| formula | symmetry | method | Young's modulus of elasticity [GPa] |
|---|---|---|---|
| KAlBi4 | Pnma | ML-r²SCAN | 25.5 |
| GaRhO3 | C2/m | ML-r2SCAN+U | 176 |
| Ca2SiO4 | I-42d | ML-r²SCAN | 94 |
| Sc6TiIn2Pd2 | Immm | ML-r²SCAN | 100 |